Surrogate-model predictions

Within ML-r²SCAN+rVV10, hexagonal WC(10-11) grown on hexagonal Ti2GaC(0001) is found to have a work of separation of 5.08 J/m².

orthorhombic GeAsSe(001) grown on cubic Ar(100) was studied in ML-r²SCAN+rVV10, where its work of separation equals 0.16 J/m².

Within ML-r²SCAN+rVV10, orthorhombic Sr3SiO(010) grown on cubic CaTe(100) is found to have a work of separation of 0.71 J/m².

Fm-3m TaN(100) on Pnma BiF3(010) was studied in ML-r²SCAN+rVV10 (remark: this method failed a lab check: work of separation), where its work of separation equals 1.8 J/m².